Properties predicted by machine learning for possibly hypothetical materials (not simulated directly):

ML-r²SCAN+rVV10 run on non-crystalline Se₀.₆₃Si₀.₂Ag₀.₁₇ (remark: a learned potential made the glass) finished: E = 23 GPa
ML-r²SCAN on a learned potential's paths run on Ag2HfSiO5 (P2), Hf migration by the interstitial mechanism, charge: 1, path: the easiest finished: activation barrier for hopping = 1.6 eV
ML-r²SCAN, quasi-harmonic to first order run on SnZnAsP (I2₁2₁2₁) finished: r2SCAN-calculated average linear thermal expansivity at T = 300 K = 6 ppm/K
ML-r²SCAN+rVV10 run on Sb₂CuTaTe₄ (P-42m), temperature: 300 K finished: lattice thermal conductivity without isotope scattering = 3.0 W/(m·K)